ML-r2SCAN predicts that Hf4N3F2 (space group P-3m1) has an absorptive part of the interband relative permittivity at 1.5 eV of 14.4. ML-r2SCAN+rVV10 gives ScYSrTe4 (space group P2/m) an electron effective mass along the c axis of 0.68 m0. ML-r2SCAN predicts that Ni4TaHf (space group Cm) has a vib. free energy (298 K) of -20 meV per atom. ML-r2SCAN+rVV10 gives R-3m LiPb(11-20) on Cmcm YGe3(010) a minimum interfacial distance of 2.69 Å.